Machine-learning estimates, not calculations

According to ML-predicted HSE06, W substituting for Ga in the first coordination shell of a single Cl atom replacing As in zinc-blende GaAs (space group F-43m) has a defect-pair binding energy for Cl_As(+1) + W_Ga(+1) → Cl_As–W_Ga(+2) of 0.65 eV.